ML estimates for real and hypothetical materials (not first-principles results):

LiNbO3 in P-1
functional: ML-DFT-r2SCAN
Debye temperature: 392 K